1. melt-quenched amorphous Ge<sub>31</sub>Se<sub>62</sub>Te<sub>7</sub>: ML-r2SCAN with HSE06's shift (remark: a learned potential made the glass; this method failed a lab check) predicted Tauc gap 1.45 eV
2. BaIr<sub>4</sub>Be<sub>4</sub> in Fmmm: ML-r2SCAN meta-GGA predicted band gap 0.00 eV
3. Lu<sub>2</sub>SeS<sub>2</sub> in Fddd: ML-r2SCAN meta-GGA mean linear thermal expansion at 300 K 9.6 ppm/K
4. Cs<sub>16</sub>W<sub>7</sub>O<sub>29</sub> in P1: ML-r2SCAN meta-GGA (remark: without LO-TO splitting) highest zone-center phonon 944 cm-1
5. Ba<sub>8</sub>PdF<sub>2</sub> in C2/m: ML-r2SCAN meta-GGA shear modulus 5.0 GPa
6. Ra<sub>3</sub>Ga<sub>4</sub>O<sub>12</sub> in Cmmm: ML-GGA-PBEsol formation energy -1.79 eV/atom
7. Pt3Sn(111) on HfO2(100) (polar orthorhombic hafnia structure): ML-r2SCAN+rVV10 (remark: this method failed a lab check) work of separation 1.02 J/m²
8. zinc-blende boron nitride, H<sub>i</sub> center: ML-r2SCAN meta-GGA (remark: further charges may be stable) transition level above valence band (0/-1) 4.01 eV